formula	space group	theory	surface energy [J/m2]
(011) Y<sub>6</sub>CoTe<sub>2</sub> surface	#38	ML-r²SCAN+rVV10	0.98